Neural-network predictions for possibly hypothetical materials (not calculations)

Calculations on a MgS₀.₂₅Se₀.₆₈₇₅Te₀.₀₆₂₅/GaAs₁₋ₓSbₓ (x = 0.5) heterostructure grown on InP(001) with ML-HSE06 + SOC (remark: this method failed a lab check) yield a hole barrier from the first layer into the second of -1.96 eV.